Crystal; Space group; Method; Remark; Predicted smallest valence-to-conduction band separation at the same k-point [eV]
Tl2TcBr4Cl2; C2/m; ML-hybrid DFT (HSE06); -; 2.46
BaNdCrO4; Pnma; ML-r²SCAN+U; 4f levels left out; 2.70